These calculated values have been blurred a little, so none is exact

approximate HSE06 predicts that the complex formed by C substituting for As and the H interstitial in zinc-blende AlAs (space group No. 216) has a binding energy (positive if they attract) (Fermi level at the conduction band's bottom) of -0.25 eV.
approximate HSE06 predicts that Cl on C's site next to Ti on Si's site in 4H-SiC (space group P63mc) has a binding energy (positive if they attract) (between neutral defects) of 0.93 eV.